ML estimates for materials that may not exist (not first-principles results)

crystal; space group; functional; electrical resistivity at 300 K [μΩ·cm]
orthorhombic NaCa4Mg3; Pmmm, orthorhombic; ML-r2SCAN; 14.9